Properties predicted by machine learning for real and hypothetical materials (not calculations)

Rb2KIrF6 (C2/m, No. 12) | ML-r²SCAN | shear modulus of elasticity 12.4 GPa
HfInAg3B2O8 (P2/c) | ML-r²SCAN | shear modulus of elasticity 37.0 GPa
C32H32CuN2O10 (P-1) | ML-r2SCAN+rVV10 | shear modulus of elasticity 6.7 GPa
CaRuSb2Te6 (P-1, No. 2) | ML-r²SCAN | shear modulus of elasticity 16.4 GPa
CaPb2ZnTe2O12 (Cmm2) | ML-r2SCAN+rVV10 | shear modulus of elasticity 60 GPa
MnFeV2O6 (P1, No. 1) | ML-r2SCAN+U | shear modulus of elasticity 69 GPa
CdZnSn2Sb4 (Cmcm) | ML-r2SCAN+rVV10 | shear modulus of elasticity 18.6 GPa
Ti3Hg2Zn4 (I4/mmm, No. 139) | ML-r²SCAN | shear modulus of elasticity 36.3 GPa